Machine-learning estimates, not calculations

[estimated hybrid DFT (HSE06)] garnet YAG [Ia-3d, cubic], Pd_i migration, charge state 0: migration barrier = 0.59 eV
[ML-estimated hybrid DFT (HSE06)] cubic scandium oxide [Ia-3, cubic], hafnium–nickel defect pair (Hf_Sc–Ni_i) (remark: shallow levels aren't counted): E(2+/1+) - E_VBM = 3.1 eV
[ML-hybrid DFT (HSE06)] LiTaO3 [R3c], B migration by the interstitial mechanism, rhombohedral, charge +1: migration barrier = 1.14 eV
[ML-estimated DFT (r2SCAN)] TiO2 [I41/amd], F migration by the vacancy mechanism, anatase, on O's site, paired with a vacancy of O, charge +3: migration barrier = 1.27 eV
[ML-estimated hybrid DFT (HSE06)] 3C-silicon carbide, oxygen–iron defect pair (O_C–Fe_i): E_b (neutral defects, energy cost of separating the pair) = 1.43 eV
[ML-predicted hybrid DFT (HSE06)] IGZO [P2/m, monoclinic], silicon–oxygen defect pair (Si_O–O_i), an ordered alloy (remark: shallow levels aren't counted): E(4+/2+) - E_VBM = 1.43 eV
[surrogate hybrid DFT (HSE06)] carbon [Fd-3m, cubic], gallium–magnesium defect pair (Ga_C–Mg_C): E_b (neutral defects, energy cost of separating the pair) = 4.69 eV
[ML-estimated hybrid DFT (HSE06)] wurtzite ZnO [P63mc], Cu on Zn's site next to interstitial N (remark: shallow levels aren't counted): acceptor ionization energy (0/1−) = 1.92 eV
[surrogate hybrid DFT (HSE06)] ordered Hf0.5Zr0.5O2 [Pc, monoclinic], vacancy–vacancy defect pair (V_Hf–V_Hf), an ordered alloy (remark: shallow levels aren't counted): acceptor ionization energy (0/1−) = 1.56 eV
[ML-hybrid DFT (HSE06)] corundum (alumina), lutetium–fluorine defect pair (Lu_Al–F_i): E_b (Lu_Al¹⁺ + F_i¹⁺ -> (Lu_Al–F_i)²⁺, energy cost of separating the pair) = 0.31 eV
[ML-hybrid DFT (HSE06)] ferroelectric orthorhombic hafnium oxide, calcium–sodium defect pair (Ca_Hf–Na_i): E_b (neutral defects, energy cost of separating the pair) = 4.82 eV
[estimated hybrid DFT (HSE06)] aluminum nitride, sodium–carbon defect pair (Na_Al–C_i): E_b (Na_Al⁰ + C_i²⁺ -> (Na_Al–C_i)²⁺, energy cost of separating the pair) = 3.19 eV